Estimated by a model fitted to DFT

formula; symmetry; case; method; result
4H-SiC; P63mc; Al on Si's site next to Bi on C's site; ML-estimated HSE06; stabilization energy of the pair in Al_Si(-1) + Bi_C(+2) → Al_Si–Bi_C(+1) 1.49 eV
wurtzite AlN; -; one Ga atom in place of a host Al atom directly beside a single Ba atom replacing Al; estimated HSE06; energy released by the reaction Ba_Al(0) + Ga_Al(0) → Ba_Al–Ga_Al(0) 0.11 eV
beta-Si3N4; P63/m; B on Si's site next to interstitial Fe; estimated HSE06; binding energy of the neutral pair 3.71 eV
theta-Al2O3; -; Al_i defect and a single F atom replacing O side by side; ML-HSE06; neutral complex dissociation energy 3.01 eV
wurtzite GaN; P63mc; Br occupying one N site as a nearest neighbour of In on the Ga sublattice; surrogate HSE06; complex binding energy for total charge +2 -0.09 eV
monoclinic HfO2; P21/c; yttrium substituting for hafnium beside a sulfur atom occupying an oxygen site; ML-HSE06; association energy for S_O(+2) + Y_Hf(-1) → S_O–Y_Hf(+1) 0.74 eV
zinc-blende ZnSe; -; Mo on the Zn site paired with Ti at a Zn site; surrogate HSE06; energy gain upon Mo_Zn(0) + Ti_Zn(0) → Mo_Zn–Ti_Zn(0) 0.27 eV
ZnTe; F-43m; Te vacancy with substitutional C on the Zn site as its nearest neighbour; ML-HSE06; binding energy (positive if they attract) (C_Zn(0) + v_Te(+2) → C_Zn–v_Te(+2)) 0.81 eV
zircon, ZrSiO4; -; 1NN complex of substitutional Ga on the Zr site with a single Ag atom replacing Zr; ML-estimated HSE06; binding energy (positive if they attract) (Ag_Zr(0) + Ga_Zr(+1) → Ag_Zr–Ga_Zr(+1)) 0.66 eV
zinc-blende GaAs; -; nearest-neighbour pair of the Cl_As substitutional defect and S on the As sublattice; ML-estimated HSE06; E_B (neutral) 0.34 eV
2H-WS2; -; nearest-neighbor pair of Ge at a W site and Al at a W site; surrogate HSE06; binding energy, neutral complex from neutral partners 0.09 eV
monoclinic ZrO2; -; As on the O sublattice with substitutional Re on the Zr site as its nearest neighbour; estimated HSE06; association energy for As_O(0) + Re_Zr(+2) → As_O–Re_Zr(+2) 1.57 eV
β-Ga2O3; C2/m; C occupying one O site next to the Nb-on-Ga substitution; ML-predicted HSE06; binding energy (positive if they attract) (C_O(0) + Nb_Ga(+2) → C_O–Nb_Ga(+2)) 0.31 eV
2H-MoS2; -; Hf_Mo substitution paired with O replacing a S atom; ML-estimated HSE06; complex binding energy for total charge -2 0.42 eV
fluorite CaF2; -; complex of Ta at a site normally held by Ca and Ta substituting for Ca at nearest-neighbour separation; ML-predicted HSE06; binding energy (positive if they attract) (Ta_Ca(0) + Ta_Ca(+1) → Ta_Ca–Ta_Ca(+1)) 0.99 eV
2H-WSe2; P63/mmc; substitutional O on the Se site with the Ge-on-W substitution as its nearest neighbour; surrogate HSE06; binding energy (attraction positive) for Ge_W(-2) + O_Se(0) → Ge_W–O_Se(-2) 0.15 eV
quartz (SiO2); P3221; single K interstitial and an extra C atom between lattice sites side by side; surrogate HSE06; binding energy of the pair in charge state -1 3.6 eV
bixbyite In2O3; -; Re substituting for In and F substituting for O side by side; ML-estimated HSE06; binding energy (positive if they attract) (between neutral defects) -0.26 eV
c-Si; -; Pd on Si's site next to Se on Si's site; surrogate HSE06; binding energy (positive if they attract) (between neutral defects) 1.53 eV
wurtzite BeO; -; Cl on O's site next to Sb on Be's site; surrogate HSE06; binding energy of the neutral pair 4.26 eV
fluorite CeO2; -; Ga on Ce's site next to Si on Ce's site; estimated HSE06; neutral complex dissociation energy 0.69 eV
HfSiO4; I41/amd; 1NN complex of the Ge-on-Hf substitution with the Ag-on-Hf substitution; estimated HSE06; binding energy, neutral complex from neutral partners 0.43 eV
cassiterite (SnO2); -; Sn at a site normally held by O immediately neighbouring the La-on-Sn substitution; ML-estimated HSE06; binding energy of the complex formed via La_Sn(-1) + Sn_O(+4) → La_Sn–Sn_O(+3) 2.88 eV
rutile TiO2; P42/mnm; Al on Ti's site next to Fe on Ti's site; ML-estimated HSE06; reaction energy gain for Al_Ti(-1) + Fe_Ti(-1) → Al_Ti–Fe_Ti(-2) -0.02 eV